Estimates for ideal, clean interfaces

* Sr2NI(10-14)/KHgF3(110): ML-predicted r2SCAN+rVV10 work of separation 1.4 J/m2
* Cr3C2(001)/SrBi2Ta2O9(100): ML-predicted r2SCAN+rVV10 (remark: this method failed a lab check: work of separation) work of separation 2.94 J/m2
* Pm-3m AuZn(100) on P-3m1 Ta2C(01-11): ML-predicted r2SCAN+rVV10 work of separation 3.09 J/m2
* FeB(210)/Ru2Si(001): ML-predicted r2SCAN+rVV10 work of separation 3.67 J/m2
* HfN(001) (rock salt type) covered by Pt(111): ML-predicted r2SCAN+rVV10 (remark: this method has passed no lab check, and failed one on pairs that react) work of separation 4.55 J/m2
* KBr(110)/ZrSe3(001): ML-predicted r2SCAN+rVV10 work of separation 0.24 J/m2
* ZrSi2(010)/YbHg(110): ML-predicted r2SCAN+rVV10 work of separation 2.37 J/m2
* Cmcm CaTi2O4(001) on Fm-3m Au(111): ML-predicted r2SCAN+rVV10 work of separation 2.07 J/m2
* RuAl(110) on TaSi2(11−21) (C40 structure): ML-predicted r2SCAN+rVV10 (remark: this method has passed no lab check, and failed one on pairs that react) work of separation 4.02 J/m2
* R-3m B6P(0001) on Fm-3m ZrO2(111): ML-predicted r2SCAN+rVV10 work of separation 2.26 J/m2
* NbAu2(10-10)/RuO2(101): ML-predicted r2SCAN+rVV10 work of separation 4.84 J/m2
* BaMoO3(110)/Pt3Si(10-1): ML-predicted r2SCAN+rVV10 work of separation 1.69 J/m2
* Fm-3m ThP(100) on Fdd2 Y3Ge5(010): ML-predicted r2SCAN+rVV10 work of separation 1.22 J/m2
* BaNb4O6(100)/LiPd(10-11): ML-predicted r2SCAN+rVV10 work of separation 2.39 J/m2
* Pm-3m MgAu(100) on P63/mcm Hf5Ge3(10-10): ML-predicted r2SCAN+rVV10 work of separation 3.2 J/m2
* Pnma BeAl2O4(100) on R-3m Th3N4(0001): ML-predicted r2SCAN+rVV10 work of separation 2.23 J/m2
* RbNdS2(0001)/AlAs(111)A: ML-predicted r2SCAN+rVV10 work of separation 0.31 J/m2
* Ni3Sn4(001)/Li3P(0001): ML-predicted r2SCAN+rVV10 (remark: this method failed a lab check: work of separation) work of separation 0.87 J/m2
* FeAl3Si2(001)/NbO(110): ML-predicted r2SCAN+rVV10 work of separation 2.62 J/m2
* P-3m1 MgBr2(0001) on P312 SrGeTeO6(0001): ML-predicted r2SCAN+rVV10 work of separation 0.28 J/m2
* LaZn(110)/LuRh2(110): ML-predicted r2SCAN+rVV10 work of separation 3.27 J/m2
* PtIn2(110)/AlInP2(112) [zincblende (110)]: ML-predicted r2SCAN+rVV10 (remark: this method failed a lab check: work of separation) work of separation 1.2 J/m2
* PtCoO2(01-12)/LiI(100): ML-predicted r2SCAN+rVV10 (remark: this method failed a lab check: work of separation) work of separation 0.69 J/m2
* Pt(110)/Nb3Si2(110): ML-predicted r2SCAN+rVV10 work of separation 6.09 J/m2